Pr2SbSe5 (Pnma) by ML-HSE06 (remark: 4f levels left out) => estimated band gap E_g 0.0 eV
metallic silver, isolated As impurity by ML-r²SCAN => E_sol relative to the pure solute element 0.4 eV
cubic CaTe(100) grown on monoclinic Zn2V2O7(110) by ML-r²SCAN+rVV10 (remark: this method failed a lab check) => ideal work of separation 0.6 J/m^2
monoclinic Cu2GeS3(010)/cubic GaSb(110) interface by ML-r²SCAN+rVV10 with HSE06 band edges => VBM of Cu2GeS3 relative to GaSb -0.5 eV
CuPd5S8 (F-43m, No. 216), (111) facet by ML-r²SCAN => surface energy per unit area 0.6 J/m^2
Hf5Si3 on AlGaN2(10-10) by ML-r²SCAN => γ_int 0.7 J/m^2
ZnScAlGeN4 (I-4, No. 82), (101) facet by ML-r²SCAN => surface energy per unit area 2.2 J/m^2
NaRu3Br4F18 (C2/m, No. 12) by ML-r²SCAN => conduction-band effective mass 23 m0
Ni3Ge on InGaAs2(001) by ML-r²SCAN => γ_int 1.0 J/m^2
MgVMo (F-43c), (311) surface by ML-RPBE => DFT-RPBE CO adsorption energy -2.2 eV
Y3Mn7Ge15Au14 (R3m, No. 160) by ML-r²SCAN => enthalpy of formation -0.3 eV atom⁻¹
C14H13BrN2PdS (P-1) by ML-r²SCAN+rVV10 => hole effective mass 10 m0
La3PuO8 (Cmcm, No. 63) by ML-HSE06 => ion-clamped dielectric constant 4.6
P4O3S3 (Pmc21, No. 26), S/O site exchange, charge: 0 by ML-r²SCAN+rVV10 => antisite pair formation energy (nearby sites) 0.7 eV
HoTa3O6 (P6322, No. 182), Ta on the O site, Δμ at the growth limit of lowest defect ΔH_f by ML-r²SCAN with HSE06 band edges (remark: further charges may be stable) => ΔH_f (E_F = E_VBM + E_g/2) 5.2 eV
MnRh31C31H (C2/m, No. 12) by ML-r²SCAN => modulus of elasticity in shear 122 GPa
hexagonal VP(10-10) grown on tetragonal Cu2ZnSnSe4(100) by ML-r²SCAN+rVV10 (remark: this method failed a lab check) => ideal work of separation 1.2 J/m^2
Sc6In2Si (P-62m, No. 189), (10-10) facet by ML-RPBE => DFT-RPBE CO adsorption energy -2.7 eV
Na6Si2Se5S7 (P-1, No. 2), (101) facet by ML-r²SCAN+rVV10 => E_vac − E_VBM 5.0 eV
Cu(111) on Ni2Si(100) (Co2Si structure) by ML-r²SCAN+rVV10 (remark: this method failed a lab check) => ideal work of separation 3.2 J/m^2
Zr5Ti4GaN6 (I41/amd, No. 141), (111) facet by ML-r²SCAN => E_vac − E_F 3.2 eV
Na3ZnP (P4/nmm) by ML-PBEsol => room-temperature resistivity 30 micro-ohm cm
Bi3RuO6 (Cmc21), (010) surface, from the bulk band edges by ML-HSE06 => E_vac − E_VBM 5.1 eV
FrSiON (Cmce, No. 64), H interstitial by ML-HSE06 (remark: further charges may be stable) => (+/0) charge transition level above the VBM 3.2 eV
a-Si0.62La0.29Al0.09Ox by ML-r²SCAN (remark: a learned potential made the glass) => ΔE_f -3.2 eV atom⁻¹
orthorhombic CaNb2O4(010) with a cubic CoSi(111) overlayer by ML-r²SCAN+rVV10 with HSE06 band edges (remark: this method failed a lab check) => Schottky barrier Φ_n 2.0 eV
rock-salt CdO(100) grown on cubic YN(100) by ML-r²SCAN+rVV10 (remark: this method failed a lab check) => ideal work of separation 1.1 J/m^2
interface of CaGe0.25Sn0.75O3 with Bi0.5Y0.5ScO3 grown on PbZrO3(001) by an ML model of a dielectric-dependent hybrid with spin–orbit coupling (remark: this method failed a lab check) => VBM of CaSn0.75Ge0.25O3 relative to Y0.5Bi0.5ScO3 -1.2 eV
amorphous Si97B2Ge1 oxide by ML-r²SCAN+rVV10 (remark: a learned potential made the glass) => energy of formation -3.0 eV atom⁻¹
a-TaHfOx (Ta:Hf = 81:19) by ML-r²SCAN (remark: a learned potential made the glass) => zero-frequency dielectric constant 19
L10 NbIr(101) grown on hexagonal LaSeF(0001), lattice match 4 by ML-r²SCAN+rVV10 (remark: this method failed a lab check) => ideal work of separation 1.4 J/m^2
tin dibromide (P-3m1, No. 164), (10-10) facet, from the bulk band edges by ML-r²SCAN+U+rVV10 => E_vac − E_VBM 5.9 eV